Estimates, from a fitted model

# ML-estimated E_g [electronvolts]; ML-estimated dielectric constant; ML-estimated incompressibility [GPa]; ML-estimated shear modulus [GPa]
C0.08N0.92 5.79, 3.48, 7.5, 4.25
Bi0.13Sb1.87Te3 0.23, 199, 36.8, 18.7
Ba6Fe0.8Al3.2B14O33 3.13, 7.7, 67, 33.7
InAgTe0.08S1.92 1.86, 9.6, 51, 15.4
Sr2Mg0.99Mn0.01MoO6 2.40, 22.0, 138, 78
CrGa(SeO3)3 3.40, 8.6, 39.0, 28.7
KCd4Al5Se12 2.62, 9.1, 33.0, 16.4
Nd1.8Sm0.2Pt2O7 1.76, 14.3, 194, 74